According to ML-DFT (r2SCAN), monoclinic Al8Au3Y3 in C2/m, no. 12 has a resistivity–mean free path product (ρλ) of 23.5 ×10⁻¹⁶ Ω m². At the ML-DFT (r2SCAN) level, orthorhombic Cu5Mg4Pd15Zn16 in Cmcm, no. 63 shows an optical reflectivity R at 450 nm of 50.4 %.